Machine-learning estimates, not calculations

Compound  Symmetry  Case  Method  Remark  Result
rutile GeO2  -  phosphorus incorporated on the oxygen sublattice adjacent to arsenic incorporated on the oxygen sublattice  estimated HSE06  shallow levels aren't counted  transition level above valence band (+1/0) 2.05 eV
alpha-quartz SiO2  P3221  interstitial Cu next to interstitial H  estimated HSE06  shallow levels aren't counted  transition level above valence band (0/-2) 7.19 eV
zincblende InP  -  zinc incorporated on the indium sublattice adjacent to titanium incorporated on the indium sublattice  ML-predicted HSE06  shallow levels aren't counted  transition level above valence band (0/-1) 1.32 eV
wurtzite GaN  -  carbon in an interstitial position adjacent to cadmium incorporated on the gallium sublattice  ML-predicted HSE06  shallow levels aren't counted  transition level above valence band (0/-1) 2.47 eV